YPd3 on CdSe(10-10); ML-r²SCAN with HSE06 band edges (remark: this method failed a lab check); Schottky barrier height for holes 1.64 eV
AlSb(001) contacted by Ni$_2$In$_3$; ML-r²SCAN with HSE06 band edges (remark: this method failed a lab check); Schottky barrier height for holes 0.57 eV
β-Ga$_2$O$_3$(100) contacted by HfC; ML-r²SCAN with HSE06 band edges (remark: this method failed a lab check); Schottky barrier height for holes 4.20 eV
Ge(110) contacted by NiGa; ML-r²SCAN with HSE06 band edges (remark: this method failed a lab check); Schottky barrier height for holes 0.09 eV
InAs(100) contacted by Ti$_2$Ga; ML-r²SCAN with HSE06 band edges (remark: this method failed a lab check); Schottky barrier height for holes 0.66 eV
CdZnTe$_2$(110) contacted by Hf$_3$Rh$_5$; ML-r²SCAN with HSE06 band edges (remark: this method failed a lab check); Schottky barrier height for holes 1.01 eV
Si(110) contacted by YRh; ML-r²SCAN with HSE06 band edges (remark: this method failed a lab check); Schottky barrier height for holes 0.68 eV
HfPd3 on H-terminated diamond(111); ML-r²SCAN with HSE06 band edges (remark: this method failed a lab check); Schottky barrier height for holes 0.81 eV